Estimates for ideal, clean interfaces

cubic Sc3InN(110) on an orthorhombic Pd3S(001) substrate by ML-r2SCAN+rVV10 => work of separation 3.9 J/m²
tetragonal FePt(001) on a rhombohedral Ni3C(10-14) substrate by ML-r2SCAN+rVV10 => work of separation 4.39 J/m²
Be(0001)/NbO(110) by ML-r2SCAN+rVV10 (remark: this method has passed no lab check, and failed one on pairs that react) => work of separation 2.89 J/m²
Fm-3m NbC(100) on P42/mnm TaO2(100) by ML-r2SCAN+rVV10 => work of separation 0.84 J/m²
Li(110)/Al-ended Nb2AlC(0001) by ML-r2SCAN+rVV10 (remark: this method has passed no lab check, and failed one on pairs that react) => work of separation 2.07 J/m²
Fm-3m SrF2(111) on I-42d AgInS2(101) by ML-r2SCAN+rVV10 => work of separation 0.41 J/m²
Pnma FeB(110) on Fd-3m MgRh2O4(110) by ML-r2SCAN+rVV10 (remark: this method failed a lab check: work of separation) => work of separation 3.23 J/m²
monoclinic TaSb2(10-1) on a hexagonal LaGa2(0001) substrate by ML-r2SCAN+rVV10 => work of separation 2.22 J/m²
monoclinic ZnSiO3(100) on a cubic Ge(111) substrate by ML-r2SCAN+rVV10 => work of separation 1.25 J/m²
tetragonal NbAs(001) on a tetragonal Sr3Ti2O7(001) substrate by ML-r2SCAN+rVV10 (remark: this method failed a lab check: work of separation) => work of separation 1.62 J/m²
rhombohedral Sb(0001) on a bcc Ra(110) substrate by ML-r2SCAN+rVV10 => work of separation 0.8 J/m²
hexagonal AuSn(10-11) on a wurtzite CuI(10-10) substrate by ML-r2SCAN+rVV10 (remark: this method failed a lab check: work of separation) => work of separation 0.64 J/m²